* PbAl2Ge2O8 (P21/c): ML-r2SCAN+rVV10 n-type DOS effective mass 0.80 m₀
* Cr2Fe2PdF9 (P-1): ML-r2SCAN+U n-type DOS effective mass 9.5 m₀
* Ba2InAs2F (P42/mcm): ML-r2SCAN+rVV10 n-type DOS effective mass 0.43 m₀
* RbSrSiO3(OH) (C2/m): ML-r²SCAN n-type DOS effective mass 0.46 m₀
* K3LaSc2Te6 (C2/m): ML-r2SCAN+rVV10 n-type DOS effective mass 1.73 m₀
* Sc3GaO6 (R-3): ML-r²SCAN n-type DOS effective mass 7.8 m₀
* Tl2CeBr6 (Immm): ML-r²SCAN n-type DOS effective mass 26.6 m₀
* Sr15Li4C5O24 (P63/m): ML-r²SCAN n-type DOS effective mass 1.73 m₀
* Lu5Tc2O12 (C2/m): ML-r²SCAN n-type DOS effective mass 9.4 m₀
* Bi2OSe2 (Ibam): ML-r²SCAN n-type DOS effective mass 0.51 m₀
* LiN3O8 (P42/mnm): ML-r²SCAN n-type DOS effective mass 6.4 m₀
* Ag2BSbS4 (Pmn21): ML-r²SCAN n-type DOS effective mass 1.06 m₀